Estimated by a model fitted to DFT

formula	theory	remark	work of separation [J/m²]
Pt<sub>2</sub>Si<sub>3</sub>(10-10) (P6<sub>3</sub>/mmc)/ZnS(10-10) (P6<sub>3</sub>mc) [4H polytype]	ML-predicted r2SCAN+rVV10	this method failed a lab check: work of separation	1.14
AlInP<sub>2</sub>(100) (P-4m2) [zincblende (110)]/CuAlS<sub>2</sub>(101) (I-42d)	ML-predicted r2SCAN+rVV10	-	1.11